Estimates for ideal, clean interfaces

Crystal & Method & Remark & Work of separation [J m-2] \\
\hline
Zr(0001) [P6₃/mmc] grown on GeO₂(101̄0) [P3₁21] & estimated r2SCAN+rVV10 & this method failed a lab check: work of separation & 4.24 \\
TmTl(110) [Pm3̄m] grown on RuSb₂(110) [Pnnm] & estimated r2SCAN+rVV10 & this method failed a lab check: work of separation & 1.78 \\
Zr₂Si(211) [I4/mcm] grown on AuZn(110) [Pm3̄m] & estimated r2SCAN+rVV10 & - & 2.91 \\
Fd-3m YIr2(100) on R-3m Bi2Se3(0001) & estimated r2SCAN+rVV10 & this method failed a lab check: work of separation & 1.74 \\
Fm-3m Ag(111) on P6322 BaAl2O4(10-10) & estimated r2SCAN+rVV10 & this method failed a lab check: work of separation & 0.93 \\
NbIr(101) [P4/mmm] grown on BeO(112̄0) [P6₃mc] & estimated r2SCAN+rVV10 & this method failed a lab check: work of separation & 1.02 \\
Ta₂C(0001) [P3̄m1] grown on ScPt(111) [Pm3̄m] & estimated r2SCAN+rVV10 & - & 3.83 \\
Sr₂Nb₅O₉(001) [P4/mmm] grown on Ta(110) [Im3̄m] & estimated r2SCAN+rVV10 & - & 2.41 \\
GdSb(100) [Fm3̄m] grown on Cu(100) [Fm3̄m] & estimated r2SCAN+rVV10 & - & 1.87 \\
P41212 Ti5Si4(101) on Fm-3m PbTe(110) & estimated r2SCAN+rVV10 & this method failed a lab check: work of separation & 1.49 \\
Li(110) on Si₂N₂O(110) & estimated r2SCAN+rVV10 & this method failed its lab check & 2.36 \\
Fm-3m Ac(111) on Fm-3m Ar(111) & estimated r2SCAN+rVV10 & this method failed a lab check: work of separation & 0.09 \\
Sc₂O₂S(0001) [P6₃/mmc] grown on TiO₂(100) [P4₂/mnm] & estimated r2SCAN+rVV10 & - & 1.12 \\
MgCl₂(0001) [P3̄m1] grown on K₂UO₄(001) [I4/mmm] & estimated r2SCAN+rVV10 & - & 0.22 \\
V₅Si₃(101) [I4/mcm] grown on Sr₂Si(100) [Pnma] & estimated r2SCAN+rVV10 & this method failed a lab check: work of separation & 1.77 \\
Zr₃Te(100) [I4̄] grown on AlP(110) [F4̄3m] & estimated r2SCAN+rVV10 & this method failed a lab check: work of separation & 2.13 \\